These calculated values have been blurred a little, so none is exact

Compound  Space group  System  Functional  Result
wurtzite AlN  -  Ga on Al's site next to interstitial N  approximate HSE06  ε(+2/+1) − E_V 0.63 eV
beta-Si3N4  -  first-neighbour pair formed by a single P atom replacing Si and Mg substituting for Si  approximate HSE06  charge-conserving binding energy for Mg_Si(-2) + P_Si(-1) → Mg_Si–P_Si(-3) 0.01 eV
Ag  Fm-3m  hydrogen migration by the interstitial mechanism, fcc  approximate r2SCAN  hopping barrier for long-range diffusion (in all three dimensions) 0.85 eV
Al2O3  R-3c  interstitial Cu with charge +1, corundum  approximate HSE06  energy barrier for diffusion (excluding formation) (within the (0 0 1) plane) 1.73 eV